Estimates, from a fitted model

# ML-estimated band gap [electronvolts]; ML-estimated heat of formation [eV/atom]
Li2HgSe4Si | 2.16 -0.83
Ga₀.₀₂Bi₁.₉₈Se₃ | 0.42 -0.29
K₃AlPdSe₄ | 1.71 -1.15
TaIr₀.₈₅Pd₀.₁₅Ge | 1.20 -0.55
Si₀.₇₅Ge₁.₂₅Sb₂S₅ | 1.79 -0.43
TlO₂ | 1.92 -0.57
cubic Cs₂Sn₀.₉₇Te₀.₀₃Cl₆ (Fm-3m, cubic) | 4.19 -1.77
Cu₁.₉₅Mg₀.₀₃Zn₀.₉₇Ge₀.₃₇Si₀.₆₄Se₄ | 1.75 -0.49
Cu0.75Ag0.2InTe1.99Se0.01 | 0.94 -0.32
Eu₃Bi₄O₉ | 1.65 -2.17
CsTm4BiS8 | 1.71 -1.86
Cr₀.₁Ag₀.₉O | 1.03 -0.43
Cs₂NaCl₂I | 6.12 -2.04
KSe₂H₃S₆ | 2.64 -0.24
AsPSe₃ | 1.91 -0.16
Tl₀.₀₅InCu₀.₉₅S₂ | 1.46 -0.60